README: all listed values are machine-learned estimates of what the stated method would give and should not be cited as calculations or measurements. Some random noise has been added.

For the Ga_{Mg}–Crᵢ complex in MgO, ML-estimated HSE06 gives the binding energy (positive if they attract) (between neutral defects) as about 3.0 eV.
The value we adopt for the ML-estimated HSE06 binding energy of the complex (positive = bound) for neutral pair from neutral constituents of the (Nb_Si + Bi_N) complex in beta-N4Si3 is 0.2 eV.
The short answer is that the ML-estimated HSE06 binding energy of the complex (neutral pair from neutral constituents, positive if bound) for the vacancy–Hf complex (Vac$_{N}$–Hf$_{i}$) in alpha-gallium mononitride is about 2.2 eV.
Going by ML-estimated HSE06, the pair dissociation energy (energy needed to split the neutral pair into isolated neutral defects) for the Se vacancy paired with B on the W sublattice at nearest-neighbour distance in 1L-WSe2 should be about 1.3 eV.
